Ga16P8I13Cl11 in P1 / ML-PBE0 / predicted energy gap: 3.26 eV